Rough figures, taken from calculations and perturbed at random.

When the C–vacancy pair moving on the N sublattice in Si<sub>2</sub>N<sub>2</sub>O (Cmc2<sub>1</sub>, no. 36, orthorhombic, neutral) is treated with approximate r2SCAN, the upper limit of the migration energy for three-dimensional diffusion is about 8.09 eV.
In the case of Ca migration by the interstitial mechanism in SiO2 (P3221, α-quartz, charge +2), the upper limit of the migration energy for three-dimensional diffusion from approximate r2SCAN is 0.94 eV.
When F migration by the interstitial mechanism in InGaAs2 (P-4m2, ordered zinc-blende, charge -1) (remark: The lowest form's or the saddle's largest moves, in the smaller cell and then in HSE06, add up to over 0.8 Å, so HSE06's value is less sure) is treated with approximate r2SCAN, the upper limit of the migration energy for three-dimensional diffusion is about 1.5 eV.
Note on Ga migration by the interstitial mechanism in HfZrO4 (Pc, ordered ferroelectric, charge +3): upper limit of the migration energy for three-dimensional diffusion with approximate r2SCAN is 3.27 eV.
Approximate r2SCAN puts the upper limit of the migration energy for three-dimensional diffusion for the O–vacancy pair moving on the C sublattice in SiC (P6<sub>3</sub>mc, no. 186, 4H, neutral) at about 5.90 eV.
Based on approximate r2SCAN, the upper limit of the migration energy for three-dimensional diffusion for the Nb–vacancy pair moving on the Hf sublattice in HfO<sub>2</sub> (P2<sub>1</sub>/c, no. 14, monoclinic, -3 charge state) is estimated at about 4.0 eV.
Property: upper limit of the migration energy for three-dimensional diffusion; system: C<sub>i</sub> migration in WS<sub>2</sub> (P6<sub>3</sub>/mmc, no. 194, bulk 2H, neutral); approximate r2SCAN value: about 2.87 eV.
Approximate r2SCAN | Ru<sub>i</sub> migration in HfO<sub>2</sub> (Pca2<sub>1</sub>, no. 29, polar orthorhombic, +1 charge state, unpaired electrons: 1) | upper limit on E<sub>mig</sub> for (0 1 0) in-plane diffusion | 2.85 eV
Here the upper limit of the migration energy for three-dimensional diffusion for the Li–vacancy pair moving on the Be sublattice in BeO (P6<sub>3</sub>mc, no. 186, wurtzite, -3 charge state) (remark: The guest and the vacancy have formal charges of one sign, so they may repel, and be kept together only by the definition) is given by approximate r2SCAN as about 1.44 eV.
In approximate r2SCAN, the upper limit of the migration energy for three-dimensional diffusion associated with Ti<sub>i</sub> migration in ordered In<sub>0.5</sub>Ga<sub>0.5</sub>As (P-4m2, no. 115, ordered zinc-blende, +2 charge state, unpaired electrons: 2) is about 0.81 eV.
Approximate r2SCAN upper limit of the migration energy for three-dimensional diffusion for B<sub>i</sub> migration in ordered Hf<sub>0.5</sub>Zr<sub>0.5</sub>O<sub>2</sub> (Pc, no. 7, ordered ferroelectric, -1 charge state): about 2.80 eV.
The value we adopt for the approximate r2SCAN upper limit of the migration energy for three-dimensional diffusion of Ti<sub>i</sub> migration in AlN (P6<sub>3</sub>mc, no. 186, wurtzite, +2 charge state, unpaired electrons: 2) (remark: r2SCAN's barrier changed by +0.32 eV from the smaller supercell to the larger, so it may not be converged in the cell's size; The lowest form's or the saddle's largest moves, in the smaller cell and then in HSE06, add up to over 0.8 Å, so HSE06's value is less sure) is about 2.79 eV.
In approximate r2SCAN, the upper limit of the migration energy for three-dimensional diffusion associated with Na<sub>i</sub> migration in GaN (P6<sub>3</sub>mc, no. 186, wurtzite, +1 charge state) is about 2.40 eV.
The approximate r2SCAN value of the upper limit of the migration energy for three-dimensional diffusion for Mo<sub>i</sub> migration in HfSiO<sub>4</sub> (I4<sub>1</sub>/amd, no. 141, zircon-type, +2 charge state, unpaired electrons: 2) is about 3.20 eV.
